compound & space group & system & method & remark & result \\
\hline
orthorhombic ZnGeAsP & I2$_{1}$2$_{1}$2$_{1}$ & As-on-P antisite defect, in the growth limit that most favours this defect & ML-r2SCAN+rVV10 with HSE06 band edges & further charges may be stable & energy of formation for net charge 0 with the electron chemical potential at the VBM 0.0 eV \\
monoclinic Bi$_{5}$GeCu$_{5}$ & C2/m & - & ML-r2SCAN+rVV10 & - & interband part of Im ε(ω) at a photon energy of 5 eV 6.6 \\
monoclinic C$_{12}$H$_{22}$SrO$_{14}$ & C2 & - & ML-r2SCAN and r2SCAN+rVV10 & - & lattice contribution to the permittivity ε$_{latt}$ 1.8 \\
orthorhombic TiAlC & Cmcm & - & ML-r2SCAN meta-GGA & - & ρ 3.9 g/cm³ \\
Ga2SiSb & I-42d & - & ML-r2SCAN+rVV10 & - & minimum unscreened plasma frequency 4.3 eV \\
monoclinic ordered ScAuIn$_{0.5}$Ga$_{1.5}$ & Cm & - & ML-r2SCAN meta-GGA & - & speed of sound (transverse waves) 2.3 km/s \\
V5NiP3S15O15 & C2 & - & ML-r2SCAN+U & - & magnetization 0.04 T \\
orthorhombic CuB₂O₄ & No. 74 & - & ML-r2SCAN+U & - & ratio of bulk to shear moduli (K/G) 1.8 \\
tetragonal La$_{4}$BiTe$_{3}$ & I4/mmm & - & ML-r2SCAN+rVV10 & - & longitudinal elastic wave velocity (v$_{l}$) 3.7 km/s \\
monoclinic ordered Na$_{0.5}$Li$_{0.5}$CoC$_{2}$O$_{6}$ & C2/c & - & ML-r2SCAN meta-GGA & - & cohesion energy 5.4 eV atom⁻¹ \\
BaHBr & P4/nmm & - & ML-r2SCAN+rVV10 & - & energy of formation including the spin-orbit interaction -1.7 eV atom⁻¹ \\
monoclinic V$_{2}$Rh$_{3}$Bi$_{3}$ & P2/m & - & ML-r2SCAN meta-GGA & - & interband part of Im ε(ω) at a photon energy of 2 eV 27 \\